Approximate values: calculated results with some random noise added.

The approximate HSE06 result for the (-3/-5) CTL below the CBM of the Ta_Hf-C_O associate in ferroelectric orthorhombic HfO2 (remark: some electrons of C_O–Ta_Hf(-5) may be the host's own; C_O–Ta_Hf(-5) may not be converged) is 0.87 eV.
Note that the approximate HSE06 (-2/-4) CTL below the CBM for interstitial H next to interstitial N in monoclinic HfO2 (P21/c) (remark: H_i–N_i(-2) can rearrange into a lower defect; the host may rearrange around H_i–N_i(-2); the host may rearrange around H_i–N_i(-4); H_i–N_i(-4) may not be converged; H_i–N_i can rearrange into a lower defect) is 0.57 eV.
The (0/-1) CTL below the CBM obtained with approximate HSE06 for fluorine in an interstitial position paired with a substitutional vanadium impurity at the silicon site in 4H-SiC is about 1.29 eV.
Approximate HSE06 | the In_Ga-Ca_Ga associate in wurtzite GaN (P6_3mc, #186) | (+1/0) CTL below the CBM | 2.68 eV
With approximate HSE06, the (+1/0) CTL below the CBM for the point defect Pt_Si in diamond cubic Si is 0.68 eV.
This section concerns the Si_Al-S_N associate in 2H-AlN, whose (+1/0) CTL below the CBM in approximate HSE06 is 1.2 eV.
We report the approximate HSE06 (+1/-1) CTL below the CBM for the O_i-F_O associate in ferroelectric orthorhombic HfO2 (remark: the host may rearrange around F_O–O_i(+1); F_O–O_i(-1) has rearranged away from the named sites) as about 3.8 eV.
The entry for the Na_i-S_O associate in quartz (SiO2) (P3_221, #154) records the approximate HSE06 (0/-1) CTL below the CBM as 2.69 eV.
The short answer is that the approximate HSE06 (+6/+4) CTL below the CBM for the C_O-C_O associate in o-HfO2 (Pca2_1, #29) (remark: the host may rearrange around C_O–C_O(+6); C_O–C_O(+6) may not be converged; C_O–C_O(+4) may not be converged; a level of C_O–C_O may be missing) is about 4.6 eV.
Approximate HSE06 puts the (0/-1) CTL below the CBM for La on Hf's site next to Zr on Hf's site in HfO2 (Pca21) at about 5.28 eV.
The short answer is that the approximate HSE06 (+1/-1) CTL below the CBM for the H_i-Ca_Hf associate in baddeleyite-type HfO2 (remark: the host may rearrange around Ca_Hf–H_i(+1)) is about 5.42 eV.
